These calculated values have been blurred a little, so none is exact

1. monoclinic HfO2, N_O-F_i pair: approximate HSE06 (remark: N_O–F_i(+3) can rearrange into a lower defect; the host may rearrange around N_O–F_i(+3); N_O–F_i can rearrange into a lower defect; F_i can rearrange into a lower defect) complex binding energy, N_O(+4) + F_i(-1) → N_O–F_i(+3) 1.87 eV
2. 4H-SiC, Sc atom occupying a Si site beside Be in place of one Si atom: approximate HSE06 (remark: Be_Si–Sc_Si can rearrange into a lower defect) fixed-charge binding energy for Be_Si(-1) + Sc_Si(0) → Be_Si–Sc_Si(-1) 0.93 eV
3. bixbyite In2O3, complex of substitutional Sn on the In sublattice and an O interstitial: approximate HSE06 stabilization energy of the pair in Sn_In(+1) + O_i(-2) → Sn_In–O_i(-1) 0.73 eV